# Approximate values from a learned model (not simulated directly)

ML-r²SCAN+rVV10 with HSE06 band edges run on NiAl(110) on CaTiO3(100) (orthorhombic perovskite structure) finished: Schottky barrier height for electrons = 0.10 eV
ML-r²SCAN+rVV10 with HSE06 band edges run on Au(001) deposited on SrHfO3(001) finished: Schottky barrier height for electrons = 2.77 eV